Estimated by a model fitted to DFT

ML-estimated HSE06 gives a complex of an Al_Hf substitution and an O_i interstitial in monoclinic HfO2 a complex binding energy, Al_Hf(-1) + O_i(+1) → Al_Hf–O_i(0) of 1.2 eV.

ML-HSE06 predicts that the Mg_Y-Ta_Y complex in bixbyite Y2O3 (remark: shallow levels aren't counted) has a transition level above valence band (+1/0) of 4.7 eV.

surrogate HSE06 gives Sn at a Si site paired with a V_Si vacancy in α-quartz SiO2 (remark: shallow levels aren't counted) a ε(0/-1) above the valence band maximum of 3.19 eV.

ML-estimated HSE06 gives F on Si's site next to interstitial N in silicon (remark: shallow levels aren't counted) a transition level above valence band (+1/0) of 0.74 eV.

estimated HSE06 predicts that an interstitial Cl atom adjacent to Sn occupying one Zr site in monoclinic ZrO2 (space group P21/c) has a binding energy (positive if they attract) (between neutral defects) of 0.23 eV.

estimated HSE06 gives Ca on Sn's site next to Hf on Sn's site in rutile SnO2 (space group P42/mnm) (remark: shallow levels aren't counted) a transition level for -1/-2 relative to the VBM of 1.4 eV.

estimated HSE06 predicts that a F_As substitution next to Mg replacing a Ga atom in zinc-blende GaAs (remark: shallow levels aren't counted) has a (+1/0) level measured from the valence band maximum of 0.95 eV.

estimated HSE06 predicts that the nearest-neighbour configuration of the F_i defect and In on the Mo sublattice in 2H-MoS2 (space group P63/mmc) (remark: shallow levels aren't counted) has a position of the -1/-2 level above the VBM of 0.33 eV.